Estimates for ideal, clean interfaces

estimated r²SCAN+rVV10 run on Al3Sc(111) on Ti-ended Ti2GaC(0001) (211 MAX structure) (remark: this method has passed no lab check, and failed one on pairs that react) finished: work of separation = 3.7 J/m²
estimated r²SCAN+rVV10 run on film of Ru(0001) (P6_3/mmc) on NbAs(103) (I4_1md) finished: work of separation = 3.5 J/m²